Within ML-r²SCAN with HSE06 band edges, the Ge(111)/ZrSi interface (remark: this method failed a lab check) is found to have a barrier height ΦBn of 0.44 eV.
Within ML-r2SCAN, a (1̄11) slab of C₅H₉CuNO₅ (P1̄) (from the bulk band edges) is found to have an ionization potential (IP) of 5.78 eV.
Within ML-r2SCAN, Hf₃MoReC₅ (Pm) is found to have a predicted VBM–CBM gap of 0.00 eV.
Within ML-HSE06 + SOC, the interface of InP with In₀.₆₈₇₅Al₀.₁₈₇₅Ga₀.₁₂₅P, (001) orientation, at the in-plane lattice constant of ZnTe (remark: this method failed a lab check) is found to have a valence band offset of InP with respect to In₀.₆₈₇₅Al₀.₁₈₇₅Ga₀.₁₂₅P of -0.03 eV.
A (001) slab of ReO₂Cl₃ (Pnnm) was studied in ML-r2SCAN, where its ΔE_C* (r2SCAN) equals 4.58 eV.
O-site F (F_O) in InSiO₃ (P3̄1m) (in the growth that favours it most) was studied in ML-r²SCAN with HSE06 band edges (remark: further charges may be stable), where its ΔHf (EF = E_VBM + Eg/2) equals 0.25 eV.
Within ML-r²SCAN with HSE06 band edges, an O interstitial (Oᵢ) in BaCr₂Ge₂O₈ (C2/c) (remark: further charges may be stable) is found to have a (0/−1) thermodynamic transition level above the valence band edge of 2.16 eV.
the interface of InAlP (18.75% In) with In₀.₀₆₂₅Ga₀.₉₃₇₅As₀.₇₅P₀.₂₅, (001) orientation, at the in-plane lattice constant of GaAs was studied in ML-HSE06 + SOC (remark: this method failed a lab check), where its conduction band offset of In₀.₀₆₂₅Ga₀.₉₃₇₅As₀.₇₅P₀.₂₅ with respect to In₀.₁₈₇₅Al₀.₈₁₂₅P equals 0.19 eV.
Within ML-r2SCAN, the (121) surface of Ga4Pt (I4/m) is found to have a workfunction of 4.36 eV.
Within ML-r²SCAN with HSE06 band edges, the diamond(111)/Hf₂Ga₃ interface (remark: this method failed a lab check) is found to have a barrier height ΦBn of 4.02 eV.
Within ML-r²SCAN+rVV10, the CrB-type TaB(111)/Os(0001) interface (remark: this method failed a lab check) is found to have a W_sep of 5.47 J/m².
Within ML-r²SCAN+rVV10, bilayer PbLu₂Te₄ (remark: this method failed a lab check) is found to have a work of separation W_sep of 0.297 J/m².
Te₃₈Se₂₉Sb₂₇Ge₆ glass was studied in ML-r²SCAN+rVV10 (remark: a learned potential made the glass), where its formation energy per atom (E_form) equals -0.07 eV atom⁻¹.
Within ML-HSE06 + SOC, the interface of In₀.₄₃₇₅Ga₀.₅₆₂₅As₀.₅₆₂₅P₀.₄₃₇₅ with Al₀.₉₃₇₅Ga₀.₀₆₂₅As₀.₃₁₂₅P₀.₆₈₇₅, (001) orientation, at the in-plane lattice constant of In₀.₅Al₀.₅P (remark: this method failed a lab check) is found to have a conduction band offset of Al₀.₉₃₇₅Ga₀.₀₆₂₅As₀.₃₁₂₅P₀.₆₈₇₅ with respect to In₀.₄₃₇₅Ga₀.₅₆₂₅As₀.₅₆₂₅P₀.₄₃₇₅ of -0.05 eV.
Within ML-r²SCAN+rVV10, C16H18Cu3N2O18P4 (P-1) is found to have a predicted VBM–CBM gap of 1.56 eV.
the Si(001)/YCu₂ interface was studied in ML-r2SCAN, where its interfacial energy γ equals -0.35 J/m².
A (101̄) slab of Bi₂CrSbO₆ (P1̄) was studied in ML-r²SCAN+U, where its ionization potential (IP) equals 4.30 eV.
the interface of In₀.₀₆₂₅Al₀.₂₅Ga₀.₆₈₇₅N with In₀.₁₈₇₅Al₀.₀₆₂₅Ga₀.₇₅N, (0001) orientation, at the in-plane lattice constant of AlN was studied in ML-HSE06 + SOC (remark: this method failed a lab check), where its conduction band offset of In₀.₁₈₇₅Al₀.₀₆₂₅Ga₀.₇₅N with respect to In₀.₀₆₂₅Al₀.₂₅Ga₀.₆₈₇₅N equals -0.58 eV.
Within ML-DD-RSH-CAM, Hf-site Al (Al_Hf) in orthorhombic SrHfO₃ (Pnma) (remark: further charges may be stable) is found to have a (0/−1) thermodynamic transition level above the valence band edge of 1.97 eV.
Within ML-r2SCAN, AlInCu₆Pd₂₄ (P3̄1m) is found to have a ΔEf of -0.16 eV atom⁻¹.
CsLaSi₂Sb₂S₉ (Cmc2₁) was studied in ML-r²SCAN+rVV10, where its predicted VBM–CBM gap equals 2.22 eV.
Bi-site Pb (Pb_Bi) in Sr₂BiV₃O₁₁ (P1̄) (in the growth that favours it most) was studied in ML-r²SCAN with HSE06 band edges (remark: further charges may be stable), where its ΔHf (EF = E_VBM + Eg/2) equals 0.26 eV.
Within ML-HSE06, BiZnO₃ (R3) is found to have an ε∞ of 5.66.
Within ML-HSE06, a (110) slab of RbBaBiF₆ (Cm) (from the bulk band edges) is found to have an ionization potential (IP) of 7.14 eV.
an α-W(110)/tetragonal SnO₂(101) Schottky contact was studied in ML-r²SCAN+rVV10 with HSE06 band edges (remark: this method failed a lab check), where its barrier height ΦBn equals -0.18 eV.
P4/mmm MnIr(101) on Fd-3m YRh2(111) was studied in ML-r²SCAN+rVV10 (remark: this method failed a lab check), where its W_sep equals 3.82 J/m².
Within ML-r2SCAN, a (110) slab of Hf₃Ti₂TaN₆ (C2/m) is found to have a γ_surf of 2.21 J/m².
Ag₆SnBiTe₃S₃ (P2/m) was studied in ML-HSE06 with spin-orbit coupling, where its predicted VBM–CBM gap equals 0.00 eV.
Within ML-GW (G₀W₀@r²SCAN), CdZr(AsO₄)₂ (C2/m) is found to have a predicted VBM–CBM gap of 5.76 eV.
A (001) slab of Zr₂CBi (I4₁/amd) was studied in ML-r2SCAN, where its workfunction equals 4.34 eV.
a L12 HfIr₃(111)/orthorhombic CoAsS(010) Schottky contact was studied in ML-r²SCAN+rVV10 with HSE06 band edges (remark: this method failed a lab check), where its barrier height ΦBn equals 0.68 eV.
Within ML-HSE06 + SOC, the interface of InAs with In₀.₆₂₅Ga₀.₃₇₅As₀.₆₂₅Sb₀.₃₇₅, (001) orientation, at the in-plane lattice constant of In₀.₂₅Al₀.₇₅Sb (remark: this method failed a lab check) is found to have a valence band offset of InAs with respect to In₀.₆₂₅Ga₀.₃₇₅As₀.₆₂₅Sb₀.₃₇₅ of -0.27 eV.